# Approximate values from a learned model for known or invented materials

| Crystal | Method | Interface energy per unit area [J m-2] |
|---|---|---|
| diamond(110)/trinickel silicide interface | ML-r2SCAN meta-GGA | 4.02 |
| silicon(110)/TaMoN interface | ML-r2SCAN meta-GGA | 0.43 |
| InAlAs$_{2}$(001)/tungsten mononitride interface | ML-r2SCAN meta-GGA | -1.22 |
| germanium(111)/Zr$_{3}$In interface | ML-r2SCAN meta-GGA | -0.63 |
| CdZnTe$_{2}$(001)/titanium silicon carbide interface | ML-r2SCAN meta-GGA | -0.82 |
| Ga$_{2}$AsP(110)/TaIr interface | ML-r2SCAN meta-GGA | 1.10 |
| VRh on 3C-SiC(110) | ML-r2SCAN meta-GGA | 1.55 |
| Ta2B on AlGaAs2(110) | ML-r2SCAN meta-GGA | 1.46 |
| ScSb on Si(001) | ML-r2SCAN meta-GGA | 0.99 |
| aluminum nitride (10-10)/Hf$_{3}$Ge$_{2}$ interface | ML-r2SCAN meta-GGA | 2.00 |
| AlGaAs$_{2}$(001)/Pt$_{2}$Ga$_{3}$ interface | ML-r2SCAN meta-GGA | 0.86 |
| 3C-SiC(110)/niobium-germanium interface | ML-r2SCAN meta-GGA | 1.87 |